* glassy 76Ta2O5-24Bi2O3 (mol%): ML-r2SCAN+rVV10 (remark: a learned potential made the glass) E 80 GPa
* Os in Fm-3m, dilute Mn solute: ML-DFT (r2SCAN) enthalpy of solution from the pure element 0.1 eV
* BaPbTi2O6 in P6322: ML-hybrid DFT (HSE06) predicted VBM–CBM gap 3.7 eV
* cubic BaO(100) on rhombohedral NdAlO3(10-14), fit 2: ML-r2SCAN+rVV10 with HSE06 band edges (remark: 4f levels left out) VBM of BaO relative to NdAlO3 2.2 eV
* cubic ZnSe2(110) on tetragonal Cu2HgGeS4(110): ML-r2SCAN+rVV10 with HSE06 band edges VBM of ZnSe2 relative to Cu2HgGeS4 0.2 eV
* (114) Ba3Hf2O7 surface in I4/mmm, from the bulk band edges: ML-hybrid DFT (HSE06) ionization energy 5.1 eV
* glassy Ge63Sb10Se27: ML-r2SCAN+rVV10 (remark: a learned potential made the glass) volumetric mass density 5.1 g/cm^3
* Ga2GeS in I-42d, (110) surface, from the bulk band edges: ML-hybrid DFT (HSE06) ionization energy 5.4 eV
* (11-2) AlZnInSiB2O9 surface in Pm, from the bulk band edges: ML-DFT (r2SCAN) ionization energy 7.7 eV
* (001) MnLaMg5 surface in Cmcm: ML-DFT (r2SCAN) workfunction 3.5 eV
* Cs3Ba2PuO6 in C2/m: ML-r2SCAN+U predicted VBM–CBM gap 1.8 eV
* BaBi6O4(PO4)4 in P-31m: ML-DFT (r2SCAN) heat of formation -2.1 eV per atom